Estimated by a model fitted to DFT

crystal	theory	remark	interface separation energy [J m-2]
hexagonal Ti3AlC2(0001) on trigonal MgO2H2(0001)	ML-predicted r2SCAN+rVV10	this method failed a lab check: work of separation	0.9